formula & symmetry & case & functional & result \\
\hline
Ca2MgCdS4 & Amm2 & at 300 K & ML-r2SCAN+rVV10 & κ_lat without phonon-isotope scattering 3 W m-1 K-1 \\
Na7LiCe8Ag8Se24 & P-1 & - & ML-r²SCAN & static dielectric constant κ 21 \\